Estimates for ideal, clean interfaces

Compound, Functional, Remark, Ideal work of separation [J/m^2]
cubic CsPbBr3(100)/orthorhombic BaTiO3(010) junction, estimated r²SCAN+rVV10, -, 0.73
Fm-3m Rh2P(111) on F-43m SiGe(110), estimated r²SCAN+rVV10, this method failed a lab check: work of separation, 2.53
cubic RbF(100)/cubic ZrOS(110) junction, estimated r²SCAN+rVV10, -, 0.6
orthorhombic SrSn(010)/trigonal Ti6O(10-10) junction, estimated r²SCAN+rVV10, -, 1.89
Ba(110) on LaPO4(010) (monazite structure), estimated r²SCAN+rVV10, this method failed a lab check: a work of adhesion's change between two substrates, 0.65
cubic Pd3Sn(111)/perovskite LaRhO3(110) junction, estimated r²SCAN+rVV10, this method failed a lab check: work of separation, 1.86
cubic Mo3Ga(110)/cubic Co2MnGa(110) junction, estimated r²SCAN+rVV10, -, 4.77
hexagonal ZrB2(10-11)/cubic PbSe(100) junction, estimated r²SCAN+rVV10, this method failed a lab check: work of separation, 1.58
rhombohedral B13C2(0001)/CsCl-type PrCd(110) junction, estimated r²SCAN+rVV10, -, 3.01
Au(111) on TiO2(001) (brookite structure), estimated r²SCAN+rVV10, this method failed a lab check: a work of adhesion's change between two substrates, 0.64
cubic CoO(100)/hexagonal MoTe2(0001) junction, estimated r²SCAN+rVV10, -, 0.63
fcc Pd(110)/hexagonal WN(10-12) junction, estimated r²SCAN+rVV10, -, 4.71
Fm-3m Pt(111) on Fm-3m PaN(111), estimated r²SCAN+rVV10, -, 5.98
cubic CoSi2(110)/trigonal Te(10-10) junction, estimated r²SCAN+rVV10, this method failed a lab check: work of separation, 1.13
fcc Ag(111)/hexagonal PdTe(0001) junction, estimated r²SCAN+rVV10, -, 1.89
orthorhombic CoB(001)/monoclinic Ta6S(10-1) junction, estimated r²SCAN+rVV10, -, 4.55